Machine-learning estimates, not calculations

monoclinic HfO2 [P21/c], nearest-neighbour pair of one O atom in an interstitial position and the Be interstitial; estimated HSE06 (remark: shallow levels aren't counted); ε(+3/+2) above the valence band maximum 0.33 eV
cubic Sc2O3 [Ia-3], Sn_Sc-C_i pair; ML-predicted HSE06; energy gain upon Sn_Sc(+1) + C_i(-1) → Sn_Sc–C_i(0) 0.71 eV
β-Ga2O3, Si on the O sublattice with Ti occupying one Ga site as its nearest neighbour; estimated HSE06; binding energy with pair and constituents neutral 0.51 eV
HfSiO4 [I41/amd], Bi interstitial [+5], zircon-type; ML-r2SCAN; activation energy for migration 1.88 eV
baddeleyite (ZrO2), Be_i interstitial beside Si substituting for Zr; ML-predicted HSE06 (remark: shallow levels aren't counted); distance of the -1/-2 level below the conduction band 0.21 eV
cubic In2O3, complex of a Cu atom occupying an In site and Si in place of one In atom; estimated HSE06; binding energy (positive if they attract) (between neutral defects) 2.16 eV
zinc-blende CdTe, B_Cd + V_Cd complex in charge state -1; ML-estimated r2SCAN; migration energy 2.07 eV
wurtzite GaN, O occupying one N site directly beside Hf on the Ga sublattice; estimated HSE06; complex binding energy with E_F at the valence band's top -0.52 eV
rhombohedral LaAlO3, nearest-neighbor pair of niobium substituting for lanthanum and a Ca_La substitution; ML-predicted HSE06; Fermi-level-dependent binding energy at the conduction band's bottom -0.05 eV
SnO [P4/nmm], diffusing Si interstitials in the +2 charge state, tetragonal; estimated HSE06; migration enthalpy 1.07 eV
β-Si3N4, Zn atom occupying a Si site next to a Na interstitial; ML-HSE06; pair binding energy (Zn_Si(-1) + Na_i(+1) → Zn_Si–Na_i(0)) 1 eV
4H-SiC, first-neighbour pair formed by interstitial Ni and an extra Cl atom between lattice sites; estimated HSE06 (remark: shallow levels aren't counted); (+2/+1) level measured from the valence band maximum 0.38 eV
fluorite CaF2, vacant F site immediately neighbouring one In atom in place of a host Ca atom; ML-predicted HSE06; energy lowering upon pairing, In_Ca(+1) + v_F(+1) → In_Ca–v_F(+2) -0.4 eV
zinc-blende GaP, rhenium on the gallium site next to a silicon atom occupying a gallium site; surrogate HSE06; neutral-state association energy 0.8 eV
alpha-quartz SiO2, interstitial Be atom in the first coordination shell of Zn substituting for Si; ML-predicted HSE06 (remark: shallow levels aren't counted); ε(+1/0) − E_V 2.4 eV
cuprite (Cu2O), 1NN complex of Y at a site normally held by Cu with a single H interstitial; ML-predicted HSE06; binding energy (positive if they attract) (Y_Cu(+1) + H_i(0) → Y_Cu–H_i(+1)) 1.2 eV
rutile GeO2, one Na atom in an interstitial position as a nearest neighbour of Mn at a site normally held by Ge; ML-estimated HSE06 (remark: shallow levels aren't counted); thermodynamic charge transition level (+1/0) from the valence band 1.98 eV
theta-Al2O3 [C2/m], nearest-neighbor pair of an Al vacancy and Ge at an Al site; surrogate HSE06; fixed-charge binding energy (q = 0) 0.51 eV
zincite (ZnO), Ti occupying one Zn site immediately neighbouring C at a site normally held by Zn; ML-predicted HSE06; binding energy of the +1 complex 0.83 eV
rock-salt MgO, nearest-neighbor pair of an oxygen atom at an interstitial site and aluminum at a magnesium site; estimated HSE06; binding energy (positive if they attract) (Al_Mg(+1) + O_i(0) → Al_Mg–O_i(+1)) 0.09 eV
zinc-blende GaAs [F-43m], Fe on Ga's site next to Ga on As's site; ML-estimated HSE06; energy lowering upon pairing, Fe_Ga(-1) + Ga_As(-1) → Fe_Ga–Ga_As(-2) 0.27 eV
rutile TiO2, Cl on the O sublattice and substitutional Si on the O site on neighbouring sites; ML-HSE06 (remark: shallow levels aren't counted); location of ε(+3/+1) above the valence band edge 2.47 eV
2H-WSe2, C_W substitution paired with interstitial manganese; ML-HSE06; binding energy (positive if they attract) (C_W(-2) + Mn_i(+1) → C_W–Mn_i(-1)) 1.87 eV
ZnTe [F-43m], vacancy-mediated As diffusion, zinc-blende, on Te's site, paired with a vacancy of Te, charge +2; ML-r2SCAN; activation energy for migration 1.41 eV